In place of calculations or measurements, all entries below give a machine-learned model's estimate of what the named method would yield. Some random noise has been added.

The estimated HSE06 result for the E_bind (isolated defects minus complex) for neutral defects of a nearest-neighbor F(O)–F(O) pair in MgO (Fm3̄m) is 0.5 eV.
The pairing energy for neutral defects (energy cost of separating the pair) that estimated HSE06 assigns to a H<sub>i</sub>-Na<sub>i</sub> pair in β-Si<sub>3</sub>N<sub>4</sub> (P6<sub>3</sub>/m) is 1.4 eV.
In this work, the E_bind (energy cost of separating the pair) for neutral pair from neutral constituents for interstitial Pd next to interstitial S in wurtzite BeO (P63mc) at the estimated HSE06 level is 5.8 eV.
The estimated HSE06 value of the binding energy (positive if they attract) (between neutral defects) for a B_Mo-Si_S pair in 2H-MoS₂ (P6₃/mmc) is 1.4 eV.
The estimated HSE06 association energy for neutral defects (positive means attraction) for the Bi-Ga pair (Bi_S–Ga_Zn) in zinc-blende ZnS is about 3.2 eV.
The binding energy (positive if they attract) (between neutral defects) obtained with estimated HSE06 for a pair made of a substitutional Ga impurity at the Ti site and Ni at an interstitial site in anatase (TiO2) is 3.3 eV.
For the Ni_Al–Ptᵢ pair in rhombohedral LaAlO₃ (#167), the estimated HSE06 binding energy (positive if they attract) (between neutral defects) is about 0.98 eV.
Next is a Se-for-O substitution paired with a Sb-for-O substitution (SeO–SbO) in A-La2O3, where estimated HSE06 puts the binding energy for neutral defects (positive = bound) at -0.53 eV.
Estimated HSE06 | the Co–As complex (Co_B–As_B) in c-boron nitride | Eb for neutral defects (energy released on pairing) | about 1.3 eV
For the complex formed by an Au interstitial and O-site As in quartz-type GeO2, the pair binding energy for neutral defects (positive means attraction) expected from estimated HSE06 is 1.3 eV.
Method: estimated HSE06; property: binding energy (positive = bound) for neutral pair from neutral constituents; structure: the vacancy–N complex (V<sub>Te</sub>–N<sub>Te</sub>) in CdTe; value: 1.7 eV.
Going by estimated HSE06, the pair binding energy for neutral pair from neutral constituents (positive means attraction) for an Ag–N defect pair (Agᵢ–Nᵢ) in β-silicon nitride (P6₃/m, No. 176) should be 3.33 eV.
Q: What is the estimated HSE06 binding energy Eb for neutral defects (positive = bound) for a complex of Al in an interstitial position and Na in an interstitial position (Al_{i}–Na_{i}) in CuAu-I ordered GaInAs2 (ordered arrangement of the alloy atoms)? A: 0.84 eV.
Result for the P-vacancy pair (P_W–Va_W) in 2H-tungsten(IV) selenide, estimated HSE06 level, association energy (positive = bound) for neutral defects: about 0.3 eV.
Based on estimated HSE06, the E_b (positive = bound) for neutral pair from neutral constituents for a complex of an interstitial Cu atom and an Y substitutional on Ge in tetragonal germanium dioxide is estimated at 3.7 eV.
Going by estimated HSE06, the binding energy (positive if they attract) (between neutral defects) for the B_i–Ru_i complex in 3C-SiC (F-43m) should be 1.9 eV.
The estimated HSE06 value of the pair binding energy (neutral pair from neutral constituents, positive = bound) for the N vacancy adjacent to B-site P in BN (F-43m) is 3.50 eV.
